Approximate values: calculated results with some random noise added.

The approximate r2SCAN functional places the solute-vacancy binding energy (positive if they attract) for vacancy-assisted diffusion of substitutional Ni on Cu sites in fcc Cu (No. 225) at about -0.1 eV.
With the approximate r2SCAN functional, the transition level above valence band (0/-1) for B incorporated on the Al sublattice adjacent to a N self-interstitial in wurtzite AlN works out to about 2.15 eV.
The approximate HSE06 functional places the transition level below conduction band (0/-1) for Si incorporated on the Hf sublattice adjacent to Ti incorporated on the Hf sublattice in monoclinic HfO2 (No. 14) at about 2.00 eV.
At the approximate r²SCAN+rVV10 with HSE06 band edges level, the hole barrier from the lower sheet into the upper for 1L-ZrSe3/1L-HfS2 (remark: this method failed a lab check: barrier for holes) is -0.6 eV.
With approximate r2SCAN, the segregation energy at the deepest site for P in Mo at 600 K is about -2.80 eV.
For the migration barrier (in all three dimensions) for P diffusing interstitially in zinc-blende ZnSe (No. 216, q = +1), the approximate r2SCAN value is about 0.75 eV.
In this work, the shift of the electron barrier for the Se-on-Ge substitution with 4 Ti and 1 Ge neighbours in the film of the a-Ti0.50Ge0.50-on-Ge contact (site 7, sample 2) at the approximate HSE06 with spin–orbit coupling level is about 0.14 eV.
Method: approximate r2SCAN; property: lowest energy found relative to the nearest pair (charge +2, 5.91 Å apart); structure: Si incorporated on the In sublattice adjacent to Si incorporated on the In sublattice in ZB InP; value: -0.42 eV.
System: As on the Ga site adjacent to Zn incorporated on the Ga sublattice in cubic GaAs; functional: approximate HSE06; transition level above valence band (+1/0): 0.41 eV.
The approximate HSE06 data give the binding energy (positive if they attract) (v_Te(0) + v_Zn(-2) → v_Te–v_Zn(-2)) for the Te vacancy adjacent to the Zn vacancy in zinc-blende ZnTe (remark: v_Te can rearrange into a lower defect) as about 0.99 eV.
Based on approximate r2SCAN, the activation energy of diffusion for Re migration by the vacancy mechanism in Al (Fm-3m, fcc, on Al's site, paired with a vacancy of Al) (remark: The lowest form has the vacancy as far from the guest as the definition allows, so they may repel, and be kept together only by the definition) is estimated at about 3.6 eV.
The value we adopt for the approximate r²SCAN+rVV10 with HSE06 band edges hole barrier of Pm-3n Nb3Ge(110) on Fd-3m La2Hf2O7(110) (remark: this method failed a lab check: a barrier's change between two metals on one substrate) is 4.4 eV.
The work of separation for the Fe(110)/MoO2(100) interface, according to approximate r²SCAN+rVV10, is 2.4 J/m².
